Machine-learning estimates, not calculations

| compound | symmetry | case | method | remark | result |
|---|---|---|---|---|---|
| rutile GeO₂ | P4₂/mnm | defect pair of substitutional Y on the Ge site and substitutional Ga on the Ge site (YGe–GaGe) | ML-predicted HSE | shallow levels aren't counted | ε(-1/-2) − E_v 1.27 eV |
| rutile SnO₂ | P4₂/mnm | defect pair of F at an interstitial site and substitutional Si on the O site (Fᵢ–Si_O) | ML-HSE | shallow levels aren't counted | ε(+3/+1) − E_v 1.79 eV |
| 2H-AlN | - | defect pair of substitutional Sn on the Al site and substitutional Li on the Al site (SnAl–LiAl) | surrogate HSE | shallow levels aren't counted | ε(-1/-3) − E_v 5.41 eV |
| c-Si | - | defect pair of Cu at an interstitial site and Sc at a substitutional site (Cuᵢ–Sc_Si) | ML-HSE | shallow levels aren't counted | ε(+1/0) − E_v 0.08 eV |
| BN | F-43m | S on N's site next to interstitial Li | ML-HSE | shallow levels aren't counted | ε(+2/0) − E_v 4.26 eV |
| sinoite (Si₂N₂O) | - | defect pair of a N-on-O antisite defect and substitutional Mg on the Si site (NO–MgSi) | ML-HSE | shallow levels aren't counted | ε(+2/+1) − E_v 1 eV |
| β-Ga2O3 | C2/m | O on Ga's site next to interstitial Ga | surrogate HSE | shallow levels aren't counted | ε(0/-1) − E_v 3.99 eV |
| rutile TiO₂ | - | defect pair of Mn at an interstitial site and Co at an interstitial site (Mnᵢ–Coᵢ) | ML-HSE | shallow levels aren't counted | ε(+7/+6) − E_v 0.67 eV |
| zircon-type ZrSiO₄ | - | defect pair of Cu at an interstitial site and substitutional Ag on the Si site (Cuᵢ–Ag_Si) | ML-estimated HSE | shallow levels aren't counted | ε(+1/0) − E_v 1.24 eV |
| wurtzite ZnO | - | defect pair of substitutional Sc on the Zn site and substitutional P on the Zn site (ScZn–PZn) | surrogate HSE | shallow levels aren't counted | ε(+4/+2) − E_v 1.27 eV |
| α-BeO | - | defect pair of C at an interstitial site and substitutional F on the O site (Cᵢ–F_O) | ML-predicted HSE | shallow levels aren't counted | ε(0/-1) − E_v 5.11 eV |
| 2H-WS₂ | - | defect pair of substitutional Mo on the W site and substitutional Hf on the W site (MoW–HfW) | ML-HSE | shallow levels aren't counted | ε(0/-1) − E_v 0.17 eV |
| ferroelectric orthorhombic HfO₂ | - | defect pair of vanadium at an interstitial site and substitutional P on the O site | surrogate HSE | shallow levels aren't counted | ε(+1/0) − E_v 3.48 eV |
| alpha-quartz SiO2 | P3221 | F on O's site next to interstitial Cu | ML-predicted HSE | shallow levels aren't counted | ε(0/-2) − E_v 7.12 eV |
| ZB GaAs | - | defect pair of substitutional Mo on the Ga site and substitutional Cd on the Ga site (MoGa–CdGa) | ML-HSE | shallow levels aren't counted | ε(+1/0) − E_v 0.48 eV |
| zinc-blende GaSb | F-43m | Ca on Ga's site next to a vacancy of Ga | ML-estimated HSE | shallow levels aren't counted | ε(-2/-3) − E_v 0.57 eV |
| 2H-MoS₂ | P6₃/mmc | defect pair of substitutional Ta on the Mo site and substitutional Ag on the Mo site (TaMo–AgMo) | ML-estimated HSE | shallow levels aren't counted | ε(-2/-3) − E_v 1.3 eV |
| monoclinic ZrO₂ | - | defect pair of substitutional Ta on the Zr site and substitutional Sr on the Zr site (TaZr–SrZr) | ML-estimated HSE | shallow levels aren't counted | ε(+1/-1) − E_v 1.09 eV |
| ZnTe | F4̄3m | defect pair of Ni at an interstitial site and substitutional O on the Te site (Niᵢ–O_Te) | ML-HSE | shallow levels aren't counted | ε(+2/+1) − E_v 0.16 eV |
| cubic BAs | - | defect pair of substitutional Si on the As site and substitutional F on the As site (SiAs–FAs) | ML-HSE | shallow levels aren't counted | ε(+1/0) − E_v 0.78 eV |
| rhombohedral LaAlO₃ | R3̄c | defect pair of F at an interstitial site and substitutional As on the Al site (Fᵢ–As_Al) | ML-estimated HSE | shallow levels aren't counted | ε(+1/-1) − E_v 3.47 eV |
| zinc-blende GaP | - | defect pair of Cl at an interstitial site and substitutional In on the Ga site (Clᵢ–In_Ga) | ML-estimated HSE | shallow levels aren't counted | ε(0/-1) − E_v 1.1 eV |
| theta-Al₂O₃ | - | defect pair of F at an interstitial site and Cu at an interstitial site (Fᵢ–Cuᵢ) | ML-HSE | shallow levels aren't counted | ε(+2/+1) − E_v 1.01 eV |
| hexagonal La₂O₃ | P3̄m1 | defect pair of substitutional Sn on the La site and substitutional Cu on the La site (SnLa–CuLa) | ML-estimated HSE | shallow levels aren't counted | ε(0/-1) − E_v 1.81 eV |